# Predictions of a model fitted to DFT for real and hypothetical materials (not first-principles results)

(010) orthorhombic O16Ru7Sn surface (Immm) | ML-RPBE | adsorption energy of O by RPBE 1.9 eV
Be3SnO4 (I-43m) | ML-r2SCAN, without spin-orbit coupling, averaged at 300 K, over all directions | mean hole mass 1.4 mₑ
(121) orthorhombic MoScV surface (Imma) | ML-r2SCAN | surface energy 2.0 J/m2
melt-quenched amorphous HfO2-La2O3-SiO2 (19 mol% La2O3 and 17.9 mol% SiO2, balance HfO2) | ML-r2SCAN+rVV10 (remark: a learned potential made the glass) | Young's modulus 107 GPa
Cu with Ge in solid solution (500 K) | ML-r2SCAN | free energy of segregation to grain boundaries -0.4 eV
Mg3Al (I4/mmm), (100) surface | ML-r2SCAN | work function 3.8 eV
Sr(001) coating on V-terminated aluminium diboride-structured VB2(0001) | ML-r2SCAN+rVV10 (remark: this method failed a lab check) | work of separation 1.9 J/m²
Cu(001) coating on fluorite-structured BaF2(110) | ML-r2SCAN+rVV10 with HSE06 band edges | electron barrier 3.7 eV
hexagonal CuGeNd3S7 (P6_3) | ML-HSEsol (remark: without LO-TO splitting) | highest zone-center phonon frequency 435 cm-1
Ca4Cd3ZnHf8O24 (Pm) | ML-r2SCANh (remark: without LO-TO splitting) | highest zone-center phonon frequency 791 cm-1
Cmc2_1 Bi2SiO5(110)/Fm-3m Xe(110) | ML-r2SCAN+rVV10 with HSE06 band edges | valence offset (film less substrate) 1.8 eV
orthorhombic BTeZr3 (Cmcm) | ML-PBEsol | shear modulus 74 GPa